Within ML-r²SCAN+rVV10, BaSnO3(110) [Pm-3m] grown on FeB(210) [Pnma], lattice match 2 (remark: this method failed a lab check) is found to have a W_sep of 1.96 J/m2.
Within ML-r²SCAN+rVV10, R3c LiTaO3(11-20) on P42/mnm GeO2(100) (remark: this method failed a lab check) is found to have a W_sep of 2.60 J/m2.
Within ML-r²SCAN+rVV10, BaTe2(112) [I4/mcm] grown on AgCoO2(0001) [P6_3/mmc] (remark: this method failed a lab check) is found to have a W_sep of 1.67 J/m2.
Na(111) [Im-3m] grown on MgB7(010) [Imma], lattice match 3 was studied in ML-r²SCAN+rVV10 (remark: this method failed a lab check), where its W_sep equals 1.30 J/m2.
PbTiO3(100) [Pm-3m] grown on B6O(10-11) [R-3m] was studied in ML-r²SCAN+rVV10 (remark: this method failed a lab check), where its W_sep equals 2.56 J/m2.
Within ML-r²SCAN+rVV10, LiTa3O8(110) [C2/c] grown on YPtSb(110) [F-43m] (remark: this method failed a lab check) is found to have a W_sep of 1.23 J/m2.
TaO2(100) [P4_2/mnm] grown on AlInAs2(001) [P-4m2] [zincblende (100)] was studied in ML-r²SCAN+rVV10 (remark: this method failed a lab check), where its W_sep equals 0.46 J/m2.
TaC(100) [Fm-3m] grown on CuBSe2(110) [I-42d] was studied in ML-r²SCAN+rVV10 (remark: this method failed a lab check), where its W_sep equals 0.75 J/m2.
R-3m B13C2(01-12) on Pnma GeS(001) was studied in ML-r²SCAN+rVV10 (remark: this method failed a lab check), where its W_sep equals 1.98 J/m2.
Within ML-r²SCAN+rVV10, CdSe(110) [F-43m] grown on MoTe2(0001) [P6_3/mmc], lattice match 2 (remark: this method failed a lab check) is found to have a W_sep of 0.24 J/m2.
SrTe(100) [Fm-3m] grown on BaHfN2(001) [P4/nmm] was studied in ML-r²SCAN+rVV10 (remark: this method failed a lab check), where its W_sep equals 0.50 J/m2.
Mo2B(001) [I4/mcm] grown on W(100) [Im-3m] was studied in ML-r²SCAN+rVV10 (remark: this method failed a lab check), where its W_sep equals 6.37 J/m2.